Predictions of a model fitted to DFT for known or invented materials

Q: What does ML-r2SCAN+rVV10 give for melt-quenched amorphous Zr₂₉.₃Sc₄.₆Al₃La₁.₁O₄₂.₁N₁₉.₈ (remark: a learned potential made the glass)?
A: The gravimetric density is 5.27 g/cm³.

Q: What does ML-r2SCAN meta-GGA give for amorphous nickel-magnesium-silicon (70 at.% Ni, 11 at.% Mg and 19 at.% Si) (remark: a learned potential made the glass)?
A: The gravimetric density is 7.10 g/cm³.

Q: What does ML-r2SCAN+rVV10 give for melt-quenched amorphous Sn₂₁.₈Ga₈.₅Zn₆.₇O₆₃ (remark: a learned potential made the glass)?
A: The gravimetric density is 6.23 g/cm³.

Q: What does ML-r2SCAN meta-GGA give for melt-quenched amorphous tungsten-phosphorus (58 at.% W and 42 at.% P) (remark: a learned potential made the glass)?
A: The gravimetric density is 13.19 g/cm³.

Task: estimate the ML-r2SCAN meta-GGA result for melt-quenched amorphous iron-silicon-phosphorus (14 at.% Fe, 65 at.% Si and 21 at.% P) (remark: a learned potential made the glass).
Answer: gravimetric density 3.86 g/cm³

Q: What does ML-r2SCAN+rVV10 give for melt-quenched amorphous Hf₂₁.₂Y₁₂.₃Na₃.₇O₆₂.₈ (remark: a learned potential made the glass)?
A: The gravimetric density is 7.59 g/cm³.

Q: What does ML-r2SCAN+rVV10 give for melt-quenched amorphous (Te₀.₆₆Si₀.₁₉Zr₀.₁₅)O₂ (remark: a learned potential made the glass)?
A: The gravimetric density is 4.92 g/cm³.

Task: estimate the ML-r2SCAN+rVV10 result for amorphous La43Al35Hf14Si8 oxide (remark: a learned potential made the glass).
Answer: gravimetric density 5.55 g/cm³

Task: estimate the ML-r2SCAN+rVV10 result for melt-quenched amorphous tungsten-tin-antimony-tellurium (18 at.% W, 5 at.% Sn, 12 at.% Sb and 65 at.% Te) (remark: a learned potential made the glass).
Answer: gravimetric density 6.58 g/cm³

Q: What does ML-r2SCAN+rVV10 give for amorphous Ge9Si7Te78S6 (remark: a learned potential made the glass)?
A: The gravimetric density is 5.17 g/cm³.

Task: estimate the ML-r2SCAN+rVV10 result for melt-quenched amorphous iron-antimony (54 at.% Fe and 46 at.% Sb) (remark: a learned potential made the glass).
Answer: gravimetric density 7.13 g/cm³

Q: What does ML-r2SCAN+rVV10 give for melt-quenched amorphous Sr₃₀.₉Al₁₀.₉Ti₃.₆O₅₄.₅ (remark: a learned potential made the glass)?
A: The gravimetric density is 4.15 g/cm³.

Q: What does ML-r2SCAN+rVV10 give for amorphous Ta48Al33Ba19 oxide (remark: a learned potential made the glass)?
A: The gravimetric density is 6.16 g/cm³.

Task: estimate the ML-r2SCAN+rVV10 result for melt-quenched amorphous Si₃₆.₁Y₂.₃O₃₃.₂N₂₈.₃ (remark: a learned potential made the glass).
Answer: gravimetric density 2.87 g/cm³

Task: estimate the ML-r2SCAN meta-GGA result for amorphous La57Ti43 (remark: a learned potential made the glass).
Answer: gravimetric density 5.83 g/cm³

Task: estimate the ML-r2SCAN+rVV10 result for melt-quenched amorphous Si₂₁.₆Al₁₁.₂P₄.₅O₄₅.₈N₁₆.₉ (remark: a learned potential made the glass).
Answer: gravimetric density 2.70 g/cm³